Estimates, from a fitted model

compound | ML-estimated band gap [eV]
Ga0.05B0.95As 1.8
Cu1.92O0.96N0.084S0.036 (Pn-3m) 2.5
La0.98Fe0.96V0.04O3 2.1
Hf0.98Ag0.02S2 (P-3m1) 2.0
BaDyCuS3 2.3
Ba0.8Sr0.2O 4.1
BaScAgS3 2.2
Rb4GeTe4 1.7
NaPrP2Li2CO7 5.7
In0.02Ga0.98Sb 0.67
Cs2SnI4.94Cl1.06 1.5
TmNbGa2O7 3.9
ZnSe0.39O0.61 2.3
Cs2Ca3(B4O7)4 5.8
Cs2In3AgSe6 1.8
EuCdSiSe4 2.4
Cs2SnCl2.4Br3.6 3.5
Y2Tl6TeI10 2.2
KS4SiAg2 2.7
Bi4Li2O7 2.7
AgTa(PO4)2 (C2/m) 3.7
Rb3Bi2Cl9 3.0
Ce3ZnS7In (P63) 2.2
Cl10Cu0.25Ni14.75O34Te12 3.0
Zn2Ho2O5 (P-1) 4.1
CsCe0.9Tb8.1Cd4Se18 1.8
Rb0.6Cs0.4Bi3Se5 0.50
Cu0.1Y2.9Fe5O12 (Ia-3d) 1.9
SrZn3Ti4O12 3.1
EuMgB5O10 3.8
InCd4As3.83Br2.17 1.5
CsScZnSe3 2.1